Predictions of a model fitted to DFT:

When CdTl2RaFr2P4O12 [No. 2] is calculated with ML-r²SCAN, the average electron effective mass is 1.02 m_e.
When Ba2Ru2Zn3 [C2/m] is calculated with ML-r²SCAN, the formation energy per atom is -0.08 eV atom⁻¹.
We ran ML-r²SCAN on hexagonal Laves phase Os2Ho(10-10) and found that its γ_surf is 2.32 J/m2.
We ran ML-r²SCAN+rVV10 on Hf3H5ClN2O [No. 14] and found that its effective mass (holes) is 1.37 m_e.
When ScCdHgH6 [No. 163] is calculated with ML-r²SCAN+rVV10, the predicted E_gap is 0.00 eV.
When Tl2P4Pb2S9(100) [No. 58] (from the bulk band edges) is calculated with ML-HSE06, the valence band maximum below the vacuum level is 6.10 eV.
When CuBa2LiAs2 [No. 187] is calculated with ML-HSE06, the predicted E_gap is 0.94 eV.
When Cu and Si on each other's sites in Cu3Si [Pnma] (charge: 0) is calculated with ML-r²SCAN, the energy cost of swapping two nearby atoms is 0.89 eV.
When the (100) surface of As2O2S [C2/m] is calculated with ML-r²SCAN+rVV10, the γ_surf is 0.19 J/m2.
When Ni2W5V [No. 15] is calculated with ML-r²SCAN, the Drude plasma energy ħΩ_p is 3.28 eV.
When Sc3FAu2 [No. 123] is calculated with ML-r²SCAN, the predicted E_gap is 0.00 eV.
When Ag2LiI3F12 [No. 59] is calculated with ML-r²SCAN, the formation energy per atom is -1.53 eV atom⁻¹.
When CrSmGe3 [No. 194] is calculated with ML-r²SCAN, the shear modulus μ is 52 GPa.
We ran ML-HSE06+SOC on Hg0.5625Cd0.3125Mg0.125Te/CdS1−xTex (x = 0.9375) grown on CdTe(001) (remark: this method failed a lab check) and found that its VBO (Hg0.5625Cd0.3125Mg0.125Te − CdS0.0625Te0.9375) is 0.22 eV.
We ran ML-r²SCAN+U and HSE06 on CrAlTa2Y4O14 [No. 2] and found that its total (electronic + ionic) dielectric constant is 20.6.
We ran ML-r²SCAN+rVV10 on Ir(001) in contact with ZnTiO3(10−14) (ilmenite type) (remark: this method failed a lab check) and found that its work of separation W_sep is 1.66 J/m2.
When Hf0.61Al0.26Zr0.08Si0.05O1.181N0.459 glass is calculated with ML-r²SCAN+rVV10 (remark: a learned potential made the glass), the mass density ρ_m is 7.79 g cm⁻³.
We ran ML-r²SCAN+rVV10 on orthorhombic Bi2O2S(021) on a cubic BAs(110) substrate (remark: this method failed a lab check) and found that its work of separation W_sep is 0.83 J/m2.
We ran ML-r²SCAN on largely disordered PbTa on amorphous ZrO2 (remark: a learned potential made the glass; this method failed a lab check) and found that its effective work function (EWF) is 3.93 eV.
We ran ML-r²SCAN with HSE06 band edges on a neodymium atom occupying a cadmium lattice site in Zn4CdSe5 [No. 160] (defect formation energy minimized over growth conditions) (remark: further charges may be stable) and found that its defect formation energy E^f for a mid-gap Fermi level is 1.11 eV.
When Sn4NiLi4O12 [No. 24] is calculated with ML-r²SCAN, the shear modulus μ is 56 GPa.
We ran ML-r²SCAN+rVV10 with HSE06 band edges on K(110) in contact with Sb2O3(100) (valentinite type) and found that its E_c − E_F at the interface is 0.09 eV.
When Ta2K10Br6O9 [No. 12] is calculated with ML-r²SCAN, the clamped-ion permittivity ε_∞ computed with the r2SCAN functional is 2.54.
We ran ML-r²SCAN+rVV10 with HSE06 band edges on a hexagonal Hf5Al3N(10-10) contact on tetragonal Pb2ZrTiO6(110) [perovskite (100)] (remark: this method failed a lab check) and found that its E_c − E_F at the interface is 0.35 eV.
We ran ML-r²SCAN+rVV10 with HSE06 band edges on F-43m CdSe(110) on Cmce Ba5Sb4(201) and found that its VBO (CdSe − Ba5Sb4) is -1.39 eV.
When SnAgLu [No. 186] is calculated with ML-r²SCAN, the predicted E_gap is 0.00 eV.
When the (210) surface of NaCd [Fd-3m] is calculated with ML-r²SCAN, the electron work function is 2.81 eV.
When Rh(001) in contact with NbC(110) (rock salt type) is calculated with ML-r²SCAN+rVV10 (remark: this method failed a lab check), the work of separation W_sep is 5.07 J/m2.
We ran ML-r²SCAN+rVV10 with HSE06 band edges on a cubic ScSe(100) contact on tetragonal PbTiO3(100) (remark: this method failed a lab check) and found that its E_c − E_F at the interface is 0.14 eV.
When Nb3AsP6O24 [R3] is calculated with ML-HSE06 (remark: without LO-TO splitting), the top zone-centre optical mode is 1287 cm-1.
When NbZrSi2 [No. 14] is calculated with ML-r²SCAN, the shear modulus μ is 100 GPa.
When Zr59Ta3Si25N13 glass is calculated with ML-r²SCAN (remark: a learned potential made the glass), the mass density ρ_m is 6.19 g cm⁻³.